Machine-learning estimates for real and hypothetical materials (not simulated directly)

| formula | method | remark | work of separation [J/m²] |
|---|---|---|---|
| P-4m2 AlInP2(112) [zincblende (110)] on P-4m2 Ga2AsP(100) [zincblende (110)] | ML-r2SCAN+rVV10 | this method failed a lab check | 2.13 |
| AlN(11$\bar{2}$0) on top of Hf(0001) | ML-r2SCAN+rVV10 | this method failed a lab check | 3.21 |
| YSe(100) on top of MgSc$_{2}$S$_{4}$(110) | ML-r2SCAN+rVV10 | this method failed a lab check | 0.90 |
| LaN(100) on top of PbBrF(001) | ML-r2SCAN+rVV10 | this method failed a lab check | 0.43 |
| Pnnm NiSb2(010) on I41/a SrMoO4(112) | ML-r2SCAN+rVV10 | this method failed a lab check | 0.42 |
| cubic NbN(100) on top of GeAsSe(001) | ML-r2SCAN+rVV10 | this method failed a lab check | 0.87 |
| WO$_{3}$(001) on top of rhombohedral Ga$_{2}$O$_{3}$(01$\bar{1}$2) | ML-r2SCAN+rVV10 | this method failed a lab check | 0.68 |
| SrGeO$_{3}$(10$\bar{1}$) on top of Ca$_{2}$PI(0001) | ML-r2SCAN+rVV10 | this method failed a lab check | 0.44 |
| P-3m1 HfS2(0001) on Pm-3m NbIr3(111) | ML-r2SCAN+rVV10 | this method failed a lab check | 1.61 |
| Ta$_{2}$C(10$\bar{1}$0) on top of BaSnO$_{3}$(100), lattice match 2 | ML-r2SCAN+rVV10 | this method failed a lab check | 4.05 |
| CdTe(110) on top of AgGaTe$_{2}$(101) | ML-r2SCAN+rVV10 | this method failed a lab check | 0.39 |
| NdOBr(001) on top of SnO$_{2}$(100) | ML-r2SCAN+rVV10 | this method failed a lab check | 0.23 |
| trigonal GeO$_{2}$(10$\bar{1}$0) on top of SrS$_{2}$(112) | ML-r2SCAN+rVV10 | this method failed a lab check | 1.69 |
| GdTaO$_{4}$(001) on top of InAs(100) | ML-r2SCAN+rVV10 | this method failed a lab check | 0.70 |
| Ba$_{3}$As$_{2}$O$_{8}$(0001) on top of Au(100), lattice match 3 | ML-r2SCAN+rVV10 | this method failed a lab check | 0.50 |
| MnIr(110) on top of Cu$_{3}$Ge(001) | ML-r2SCAN+rVV10 | this method failed a lab check | 3.54 |
| ScPd$_{3}$(100) on top of TiAl(101) | ML-r2SCAN+rVV10 | this method failed a lab check | 4.44 |
| Nb$_{3}$Se$_{4}$(10$\bar{1}$0) on top of Pt(100) | ML-r2SCAN+rVV10 | this method failed a lab check | 2.45 |
| R-3m Bi3Se4(0001) on I41/amd ThSiO4(100) | ML-r2SCAN+rVV10 | this method failed a lab check | 0.37 |
| CeO$_{2}$(111) on top of AlGaAs$_{2}$(100) [zincblende (110)] | ML-r2SCAN+rVV10 | this method failed a lab check | 1.68 |
| LaS(100) on top of NbRuSb(110) | ML-r2SCAN+rVV10 | this method failed a lab check | 1.73 |
| rhombohedral LaAlO$_{3}$(0001) on top of CaIn$_{2}$P$_{2}$(0001) | ML-r2SCAN+rVV10 | this method failed a lab check | 1.02 |
| Al(111) on top of WC(11$\bar{2}$0), lattice match 4 | ML-r2SCAN+rVV10 | this method failed a lab check | 3.80 |
| Al(110) on top of Cs$_{2}$TeBr$_{6}$(100) | ML-r2SCAN+rVV10 | this method failed a lab check | 0.18 |
| Im-3m Nb(110) on Fm-3m MgO(100) | ML-r2SCAN+rVV10 | this method failed a lab check | 0.88 |
| Cu$_{2}$CdGeTe$_{4}$(110) on top of AlNbO$_{4}$(001) | ML-r2SCAN+rVV10 | this method failed a lab check | 0.32 |
| Pmn21 Cu2CdSiS4(110) on P-421m AgYTe2(001) | ML-r2SCAN+rVV10 | this method failed a lab check | 0.48 |
| cubic ZnS(111)A on top of AlSb(110) | ML-r2SCAN+rVV10 | this method failed a lab check | 0.78 |
| Ga$_{2}$AsP(100) [zincblende (110)] on top of NaMgF$_{3}$(001), lattice match 3 | ML-r2SCAN+rVV10 | this method failed a lab check | 0.81 |
| Cs$_{2}$O(0001) on top of Mg$_{3}$Sb$_{2}$(10$\bar{1}$1) | ML-r2SCAN+rVV10 | this method failed a lab check | 0.26 |
| hexagonal BN(0001) on top of MgSe$_{2}$(100) | ML-r2SCAN+rVV10 | this method failed a lab check | 0.28 |
| R3m NiS(11-20) on Pna21 ZnSiN2(010) | ML-r2SCAN+rVV10 | this method failed a lab check | 1.24 |